# Machine-learning estimates (not calculations)

ML-r²SCAN+rVV10 run on Co(0001) on Sr-ended SrZrO3(101) (orthorhombic perovskite structure) (remark: this method failed a lab check) finished: ideal work of separation = 1.27 J m-2
ML-DFT (r2SCAN) run on K7 O24 S6 Ta1 [No. 7] finished: high-frequency relative permittivity = 2.33
ML-r²SCAN with HSE06 band edges run on Ag1 Hg1 K3 Sb2 [No. 7], point defect Ba_K (remark: further charges may be stable) finished: (1+/0) thermodynamic transition level above the valence band edge = 1.28 eV
ML-r²SCAN with HSE06's shift run on amorphous Hf₀.₆₅Zr₀.₃₂La₀.₀₃O₁.₉₈ (remark: a learned potential made the glass; this method failed a lab check) finished: predicted optical gap E_opt from Tauc extrapolation = 5.26 eV